Surrogate-model predictions for known or invented materials:

[ML-HSE06, on the structure from r2SCAN+rVV10] monoclinic RbLiPbO2 (C2/m, No. 12): electronic permittivity in HSE06 = 3.68
[ML-DFT-r2SCAN] hexagonal Li2VNbSe4 (P-6m2, No. 187): hole mass = 1.37 m_e
[ML-r2SCAN+rVV10 with HSE06 band edges] SnS(100)/MnTiO3(10-14) heterojunction: valence offset (film less substrate) = 1.64 eV
[ML-DFT-r2SCAN] orthorhombic Be2Si5N8 (Pmn21, No. 31), (0 1 0)-oriented surface: surface energy = 2.10 J/m²
[ML-DFT-r2SCAN] hexagonal Nb2VZn3 (P63/mmc, No. 194), (11-20)-oriented surface: work function = 4.36 eV
[ML-r2SCAN+U and HSE06] orthorhombic Na5FeO4 (Pbca, No. 61): electronic permittivity = 2.78
[ML-r2SCAN+U+rVV10] Tl3FeBr5 (I422): mean electron mass = 8.2 electron masses
[an ML model of a dielectric-dependent hybrid with spin–orbit coupling] interface of β-AlGaO3 with β-AlInxGa1−xO3 (x = 0.5), (−201) orientation, at the in-plane lattice constant of β-Al0.75In0.25GaO3 (remark: this method failed a lab check): hole barrier from the first layer into the second = -0.42 eV
[ML-DFT-r2SCAN] tetragonal Sr3BRu2 (P4/mmm, No. 123), B_Sr–Sr_B double antisite, charge: 0: energy to exchange two nearby atoms = 3.86 eV
[ML-r2SCAN+rVV10] Pt3Sn(111) on ZrO2(001) (tetragonal zirconia structure) (remark: this method failed a lab check): work of separation = 0.89 J/m²
[ML-r2SCAN+rVV10] Ga47Ge10As43 glass (at.%) (remark: a learned potential made the glass): formation energy = -0.14 eV/atom
[ML-r2SCAN+U+rVV10] orthorhombic ZnOF2 (Cmcm, No. 63): bulk modulus = 44.8 GPa
[ML-DFT-r2SCAN] Mn4SiGa5 (P4/m): predicted band gap = 0.00 eV
[ML-r2SCAN with hybrid band edges] Si3Ge/amorphous Hf0.5Mg0.5O0.91N0.39 interface (remark: a learned potential made the glass; this method failed a lab check): electron barrier = 1.51 eV
[an ML model of a learned potential] (Al2O3)0.559(Sc2O3)0.243(SiO2)0.198 glass: density = 3.10 g/cm³
[ML-r2SCAN+rVV10 with HSE06 band edges] K2ReI6 (P21/c), interstitial H (remark: further charges may be stable): transition level above valence band (0/-1) = 1.42 eV
[ML-r2SCAN+rVV10] (ZrO2)0.857(Nb2O5)0.143 glass (remark: a learned potential made the glass): Young's modulus = 125 GPa
[ML-r2SCAN+D4] hexagonal ordered W0.875Mo0.125Se2 (P-6m2, No. 187): mean lattice thermal conductivity with one isotope of each element at 300 K by the Boltzmann equation in r2SCAN = 39 W/(m K)
[ML-r2SCAN with HSE06 band edges] rhombohedral Mn3Zn9B2O15 (R-3c, No. 167), N substitutional on O (N_O) (remark: further charges may be stable): transition level above valence band (0/-1) = 1.45 eV
[ML-DFT-r2SCAN] C14H12B2O4 (P21/c): predicted band gap = 2.79 eV
[ML-DFT-r2SCAN] rhombohedral Ca2YB3O8 (R-3m, No. 166), neutral vacant Ca site (Va_Ca), under calcium-rich conditions: defect formation energy = 10.54 eV
[an ML model of a learned potential] SiO2–MgO–Al2O3–TiO2 glass (84.5 mol% SiO2, 7.2 mol% MgO, 3.1 mol% Al2O3, 5.2 mol% TiO2): density = 2.23 g/cm³
[ML-HSE06 on a learned potential's paths] orthorhombic KAlTeO7 (Pnma, No. 62), interstitial Al (Al_i) diffusion, ion charge: 3, path: the easiest: migration barrier = 1.21 eV
[ML-r2SCAN+rVV10] monolayer SnO on ZrTe2: unrelaxed work of separation = 0.21 J/m²
[ML-DFT-r2SCAN] Y-doped W at 450 K: free energy of segregation to grain boundaries = -1.87 eV
[ML-DFT-HSE06] tetragonal Hf4Zr3Ta8Ti2Pt (P4mm, No. 99): predicted band gap = 0.00 eV
[ML-r2SCAN+rVV10] PtSi(100)/SnS2(0001) (remark: this method failed a lab check): work of separation = 1.00 J/m²
[ML-r2SCAN+rVV10] trigonal Ge6W8Mo3Cs6Te6Se2S14 (P3, No. 143), temperature: 300: mean lattice thermal conductivity with one isotope of each element at 300 K by the Boltzmann equation in r2SCAN = 2.16 W/(m K)
[ML-HSE06 with spin–orbit coupling] In0.9375Ga0.0625As/InAs0.75P0.25 on InP(110) (remark: this method failed a lab check): electron barrier from the first layer into the second = 0.11 eV
[an ML model of a dielectric-dependent hybrid with spin–orbit coupling] interface of β-Al1.5In0.25Ga0.25O3 with β-Al0.25In0.25Ga1.5O3, (001) orientation, at the in-plane lattice constant of β-AlIn0.25Ga0.75O3 (remark: this method failed a lab check): electron barrier from the first layer into the second = -0.87 eV
[ML-DFT-r2SCAN] interface between crystalline MoScN2 and amorphous HfSiO4 (remark: a learned potential made the glass; this method failed a lab check): effective work function = 3.90 eV
[ML-DFT-r2SCAN] monoclinic Li2Mg2Ge5O13 (P21/c, No. 14): predicted band gap = 3.87 eV